Surrogate-model predictions

With ML-estimated r²SCAN+rVV10, we obtain for Fd-3m Y2Ti2O7(100) grown on P41212 SiO2(001) a W_sep of 2.36 J m-2.
Calculations on P6422 TaSi2(0001) on Pm-3m SmRh(111) with ML-estimated r²SCAN+rVV10 yield a W_sep of 3.88 J m-2.
With ML-estimated r²SCAN+rVV10, we obtain for Pm-3m Na3OCl(100) grown on Pbam Pb3O4(100) a W_sep of 0.89 J m-2.
With ML-estimated r²SCAN+rVV10, we obtain for P63/mmc WB2(0001) grown on P63mc AlN(10-10) (remark: this method failed a lab check: work of separation) a W_sep of 3.65 J m-2.
Calculations on Fm-3m Cu(100) grown on Fddd TiGe2(001) with ML-estimated r²SCAN+rVV10 yield a W_sep of 2.87 J m-2.
Calculations on Pm-3m MgPd(110) grown on I4mm BaSrTi2O6(100) [perovskite (110)] with ML-estimated r²SCAN+rVV10 (remark: this method failed a lab check: work of separation) yield a W_sep of 1.52 J m-2.
Calculations on Fm-3m ErAs(100) grown on P4/mmm K2PtCl4(111) with ML-estimated r²SCAN+rVV10 (remark: this method failed a lab check: work of separation) yield a W_sep of 0.58 J m-2.
With ML-estimated r²SCAN+rVV10, we obtain for P6222 NbSi2(0001) on Cmcm HfGe2(021) a W_sep of 2.29 J m-2.
With ML-estimated r²SCAN+rVV10, we obtain for Pb(111) in contact with MoB(112) (α-MoB structure) (remark: this method has passed no lab check, and failed one on pairs that react) a W_sep of 1.73 J m-2.
With ML-estimated r²SCAN+rVV10, we obtain for P42/mnm MoO2(100) grown on C2/c LaNbO4(22-1) (remark: this method failed a lab check: work of separation) a W_sep of 1.4 J m-2.
Calculations on Mg(0001) in contact with LiTaO3(10−10) (lithium niobate structure) with ML-estimated r²SCAN+rVV10 (remark: this method failed a lab check: a work of adhesion's change between two substrates) yield a W_sep of 1.16 J m-2.
With ML-estimated r²SCAN+rVV10, we obtain for CuAu(101) in contact with Mo2N(001) (anti-anatase structure) (remark: this method has passed no lab check, and failed one on pairs that react) a W_sep of 2.79 J m-2.
Calculations on Pnma GaO2H(100) grown on C2/m Ga2O3(100) with ML-estimated r²SCAN+rVV10 yield a W_sep of 0.64 J m-2.
Calculations on P4/mmm SrNb4O6(001) grown on Fd-3m TiW(100) [bcc (100)] with ML-estimated r²SCAN+rVV10 yield a W_sep of 2.1 J m-2.
Calculations on P42/mnm TaO2(110) grown on Pnnm Ti2Se(100) with ML-estimated r²SCAN+rVV10 yield a W_sep of 1.91 J m-2.
Calculations on Fm-3m InTe(100) grown on I41/amd Mo2N(001) with ML-estimated r²SCAN+rVV10 yield a W_sep of 1.89 J m-2.
With ML-estimated r²SCAN+rVV10, we obtain for Fd-3m ScNi2(111) grown on C2/c CaAl4O7(110) (remark: this method failed a lab check: work of separation) a W_sep of 2.2 J m-2.
Calculations on Pm-3m YbHg(100) on R-3c Ga2O3(01-12) with ML-estimated r²SCAN+rVV10 (remark: this method failed a lab check: work of separation) yield a W_sep of 2.65 J m-2.
Calculations on Cmcm HfTe5(010) grown on P-3m1 Sm2O2S(0001) with ML-estimated r²SCAN+rVV10 (remark: this method failed a lab check: work of separation) yield a W_sep of 0.28 J m-2.
Calculations on P63/mmc Ti(10-11) grown on P-3m1 TiSe2(0001) with ML-estimated r²SCAN+rVV10 yield a W_sep of 2.71 J m-2.
With ML-estimated r²SCAN+rVV10, we obtain for P63mc AlN(0001)B grown on R-3m Sb2Te2Se(0001) a W_sep of 0.57 J m-2.
With ML-estimated r²SCAN+rVV10, we obtain for Hf(0001) in contact with Mg-terminated MgB2(0001) (aluminium diboride structure) (remark: this method has passed no lab check, and failed one on pairs that react) a W_sep of 2.7 J m-2.
With ML-estimated r²SCAN+rVV10, we obtain for P-6m2 TaN(10-10) on Pm-3m PrHg(111) a W_sep of 2.01 J m-2.
With ML-estimated r²SCAN+rVV10, we obtain for P-3m1 Tm2O2S(0001) on F-43m SiC(111)A a W_sep of 3.15 J m-2.
With ML-estimated r²SCAN+rVV10, we obtain for Fm-3m PtSn2(111) on R-3m B6O(10-11) (remark: this method failed a lab check: work of separation) a W_sep of 1.96 J m-2.
With ML-estimated r²SCAN+rVV10, we obtain for Sr(001) in contact with Li3PO4(110) (lithiophosphate structure) (remark: this method failed a lab check: a work of adhesion's change between two substrates) a W_sep of 0.51 J m-2.
With ML-estimated r²SCAN+rVV10, we obtain for P63/mmc Nb4AlC3(0001) grown on R-3m Ba3Nb2O8(0001) (remark: this method failed a lab check: work of separation) a W_sep of 1.17 J m-2.
With ML-estimated r²SCAN+rVV10, we obtain for Cmcm NiB(010) grown on Pm-3m NdB6(111) a W_sep of 2.13 J m-2.
Calculations on V(110) in contact with Re-terminated ReB2(0001) (rhenium diboride structure) with ML-estimated r²SCAN+rVV10 (remark: this method has passed no lab check, and failed one on pairs that react) yield a W_sep of 6.05 J m-2.
Calculations on P63/mmc Nb4AlC3(0001) grown on Pm-3m FeNi3(111) with ML-estimated r²SCAN+rVV10 yield a W_sep of 4.87 J m-2.
With ML-estimated r²SCAN+rVV10, we obtain for F-43m DyNiSb(100) on P212121 BeO2H2(001) a W_sep of 1.02 J m-2.
Calculations on Cmcm YSi(111) grown on Fddd TiSi2(111) with ML-estimated r²SCAN+rVV10 yield a W_sep of 2.21 J m-2.